Estimates, from a fitted model

ML-estimated thermal expansion coefficient α [ppm/K]
K<sub>2</sub>Eu<sub>2</sub>Cr<sub>2</sub>Si<sub>4</sub>O<sub>15</sub> = 7.2
Ge<sub>5</sub>Pt<sub>4</sub> = 12
YbPd<sub>4</sub>As<sub>2</sub> = 14
R-3m MgMnN2 = 10
CI<sub>0.92</sub>O<sub>0.08</sub> = 29
Nb<sub>0.952</sub>Si<sub>0.02</sub>B<sub>1.98</sub> = 7.5
PdBr<sub>4</sub> = 29
Cs<sub>2</sub>Fe<sub>2</sub>Sb<sub>2</sub>O<sub>9</sub> = 11
Cr<sub>3</sub>Cs<sub>2</sub>Sr<sub>2</sub>O<sub>12</sub> = 21
Hf<sub>0.0262</sub>Fe<sub>2</sub>C<sub>0.2358</sub>N<sub>0.658</sub> = 17
AlFe1.45Co0.55B2 = 13
Be<sub>3</sub>Ge<sub>6</sub>B<sub>2</sub>O<sub>18</sub> = 4.2
CdAu<sub>2</sub>O<sub>4</sub> = 9
Cs<sub>4</sub>CrF<sub>7</sub> = 27
Al<sub>7</sub>S<sub>10</sub> = 11
SnN = 11
neodymium diselenide = 15
Co<sub>2</sub>Al = 13
In0.75Al0.25 = 28
Se<sub>0.02</sub>Al<sub>0.98</sub> = 21
AgGa<sub>5</sub>Se<sub>8</sub> = 9
Fe<sub>1.28</sub>Ga<sub>0.72</sub>N<sub>0.658</sub>C<sub>0.262</sub> = 11
Ti0.89Nb0.11 = 10
R-3 Sc3Cu4 = 15
Sn<sub>12</sub>Rh<sub>19</sub> = 12
Cr0.03Mn0.97 = 21
Ho<sub>3</sub>Nb<sub>4</sub>Fe<sub>3</sub>O<sub>19</sub> = 7.2
Sb<sub>4</sub>SiTe<sub>4</sub> = 17
Zr<sub>2</sub>BiS = 11
Sr1.96Ba0.04ScNbO6 = 8
NdNaSe<sub>2</sub>O<sub>6</sub> = 21
melilite-type Ca<sub>2</sub>MgGe<sub>2</sub>O<sub>7</sub> = 9